ordered Sn0.2Ge0.8Te (space group Cm, no. 8)
functional: ML-r2SCAN meta-GGA
shear modulus: 23.9 GPa

In4PdEu (space group Cmcm, no. 63)
functional: ML-r2SCAN meta-GGA
shear modulus: 29.3 GPa

WO3N2H4 (space group P1, no. 1)
functional: ML-r2SCAN meta-GGA
shear modulus: 22.2 GPa

Sr3VO8As (space group R3, no. 146)
functional: ML-r2SCAN meta-GGA
shear modulus: 30.4 GPa

MgAl6Zn6Tc (space group P2/m)
functional: ML-r2SCAN meta-GGA
shear modulus: 51 GPa

Hf3NbV2Si3 (space group C2/m)
functional: ML-r2SCAN meta-GGA
shear modulus: 100 GPa

Pd2Co9Al3Zr4 (space group P21/c, no. 14)
functional: ML-r2SCAN meta-GGA
shear modulus: 78 GPa

PtNi8Zn7O16 (space group R-3m, no. 166)
functional: ML-r2SCAN+U
shear modulus: 77 GPa